Surrogate-model predictions

## beta-Si3N4 in P63/m, Li on Si's site next to Zn on Si's site
estimated HSE06 hybrid DFT results
remark: shallow levels aren't counted
E(2−/3−) - E_VBM: 2.31 eV

## 3C-SiC in F-43m, In_C–Ag_C
estimated HSE06 hybrid DFT results
remark: shallow levels aren't counted
E(0/−) - E_VBM: 1.31 eV

## monoclinic HfO2 in P2_1/c, Ca_Hf–As_O
ML-HSE06 hybrid DFT results
remark: shallow levels aren't counted
E(+/0) - E_VBM: 2.68 eV

## wurtzite BeO in P63mc, Ni on Be's site next to interstitial C
surrogate HSE06 hybrid DFT results
remark: shallow levels aren't counted
E(0/−) - E_VBM: 5.64 eV

## α-Al2O3, Cu_i–C_Al
ML-estimated HSE06 hybrid DFT results
remark: shallow levels aren't counted
E(0/2−) - E_VBM: 5.49 eV

## alpha-quartz SiO2 in P3221, As on O's site next to interstitial H
surrogate HSE06 hybrid DFT results
remark: shallow levels aren't counted
E(2+/+) - E_VBM: 1.27 eV

## monoclinic ZrO2, Sn_Zr–Sc_Zr
ML-predicted HSE06 hybrid DFT results
remark: shallow levels aren't counted
E(+/0) - E_VBM: 0.39 eV

## 2H-WS2 in P63/mmc, Mo on W's site next to interstitial vanadium (V, which isn't a vacancy)
ML-estimated HSE06 hybrid DFT results
remark: shallow levels aren't counted
E(2+/+) - E_VBM: 0.64 eV

## β-Ga2O3 in C2/m, Sr_Ga–Fe_Ga
ML-predicted HSE06 hybrid DFT results
remark: shallow levels aren't counted
E(0/−) - E_VBM: 1.33 eV

## cubic BAs, O_As–C_As
surrogate HSE06 hybrid DFT results
remark: shallow levels aren't counted
E(0/−) - E_VBM: 1.07 eV

## diamond cubic Si in Fd-3m, vacancy of Si next to interstitial C
ML-HSE06 hybrid DFT results
remark: shallow levels aren't counted
E(+/0) - E_VBM: 0.27 eV

## diamond-cubic Ge in Fd-3m, Bi on Ge's site next to Te on Ge's site
ML-HSE06 hybrid DFT results
remark: shallow levels aren't counted
E(3+/+) - E_VBM: 0.24 eV

## h-BN in P63/mmc, Na on B's site next to Se on N's site
estimated HSE06 hybrid DFT results
remark: shallow levels aren't counted
E(+/0) - E_VBM: 1.43 eV

## rutile TiO2 in P42/mnm, N on O's site next to Si on Ti's site
surrogate HSE06 hybrid DFT results
remark: shallow levels aren't counted
E(7+/5+) - E_VBM: 0.65 eV

## ceria (CeO2) in Fm-3m, Te_O–P_Ce
ML-HSE06 hybrid DFT results
remark: shallow levels aren't counted
E(3+/+) - E_VBM: 1.4 eV

## HfZrO4 in Pc, As on O's site next to interstitial H, an ordered alloy
ML-predicted HSE06 hybrid DFT results
remark: shallow levels aren't counted
E(8+/6+) - E_VBM: 0.87 eV